Machine-learning estimates, not calculations

When a film of trigonal Sb2Te (0001) on tetragonal Nb5Ge3 (211) is calculated with ML-estimated r²SCAN+rVV10, the work of interfacial separation is 2.09 J/m^2.
We ran ML-estimated r²SCAN+rVV10 on a film of La (001) on CuAl2-structured Mo2B (101) (remark: this method has passed no lab check, and failed one on pairs that react) and found that its work of separation (WoS) is 3.23 J/m^2.